# Properties predicted by machine learning for real and hypothetical materials (not first-principles results)

ML-r2SCAN+rVV10 run on Hg7In32TcSe24(001) surface in No. 1 finished: surface energy σ = 0.40 J/m^2
ML-DFT (r2SCAN) run on Lu7Y8C16(0001) surface in No. 166 finished: surface energy σ = 1.12 J/m^2
ML-DFT (r2SCAN) run on Ta4V16CuBi6C8(214) surface in No. 29 finished: surface energy σ = 1.28 J/m^2
ML-DFT (r2SCAN) run on Ti3Ga(20-21) surface in No. 194 finished: surface energy σ = 2.05 J/m^2
ML-r2SCAN+rVV10 run on CaO3(121) surface in No. 18 finished: surface energy σ = 0.86 J/m^2
ML-DFT (r2SCAN) run on Y2InAs in Cmcm, (010) surface finished: surface energy σ = 0.85 J/m^2
ML-DFT (r2SCAN) run on Nb4Co5Sb5(110) surface in No. 82 finished: surface energy σ = 1.82 J/m^2
ML-DFT (r2SCAN) run on LiAgGa2S4(011) surface in No. 7 finished: surface energy σ = 0.46 J/m^2